Please note that all values here are machine-learned estimates of the indicated method's results, not actual calculations or measurements. Some random noise has been added.

For lead(111) bonded to B-terminated aluminium diboride-type vanadium diboride (0001) with 2.9e14 H atoms per square centimetre in between (remark: this method has passed no lab check, and failed one on pairs that react), we find the ML-r²SCAN+rVV10 separation energy per unit area (after relaxation, impurity kept on the side that minimizes the energy) to be about 1.3 J/m^2.
The entry for niobium(110) deposited over 3.0e14 S atoms per square centimetre on rock salt-type lithium fluoride (110) (remark: this method failed a lab check: a work of adhesion's change between two substrates) records the ML-r²SCAN+rVV10 relaxed work of separation (impurity left on the energetically preferred surface) as 0.7 J/m^2.
Q: What is the ML-r²SCAN+rVV10 relaxed adhesion energy (work per area to split the interface, minimized over which surface keeps the impurity) for cobalt(0001)/indium oxide (11-20) (corundum type) with 3.6e14 atoms/cm² of Al between film and substrate (remark: this method failed a lab check: a work of adhesion's change between two substrates)? A: about 1.5 J/m^2.
The value we adopt for the ML-r2SCAN meta-GGA interfacial work of separation (both surfaces relaxed, impurity retained by the one that binds it more strongly) of zirconia(001) (baddeleyite type) covered first with 11.2 atoms/nm² of Ti and then with iron(110) (remark: not checked against measurements) is 1.76 J/m^2.
In ML-r2SCAN meta-GGA, the relaxed separation work (lower of the values for leaving the impurity on the film or on the substrate) associated with the potassium(110)/Hf-terminated aluminium diboride-type hafnium diboride (0001) stack with 6.3 F atoms per square nanometre between the layers (remark: not checked against measurements) is about 0.5 J/m^2.
For molybdenum(110) deposited over C at 1 monolayer coverage on Sr-terminated orthorhombic perovskite-type strontium zirconate (101) (remark: not checked against measurements), we find the ML-r2SCAN meta-GGA relaxed separation energy per unit area to be 0.9 J/m^2.
Using ML-r2SCAN meta-GGA, we find that the relaxed work of adhesion for tungsten(110) on silica(0001) (quartz type) with 3.6e14 Cr atoms per square centimetre trapped beneath the film (remark: not checked against measurements) is about 0.46 J/m^2.
Here the relaxed adhesion energy (work per area to split the interface, minimized over which surface keeps the impurity) for tin(100) on Co-terminated FeSi-type cobalt monosilicide (111) with 8.3e14 Ti atoms per square centimetre trapped beneath the film (remark: this method has passed no lab check, and failed one on pairs that react) is given by ML-r²SCAN+rVV10 as 2.7 J/m^2.
The work of separation (relaxed, with the impurity staying on whichever surface gives the lower energy) for copper(001) bonded to rhombohedral oxyfluoride-type yttrium oxyfluoride (0001) with B at a coverage of 0.17 ML in between (remark: this method failed a lab check: a work of adhesion's change between two substrates), according to ML-r²SCAN+rVV10, is 0.46 J/m^2.
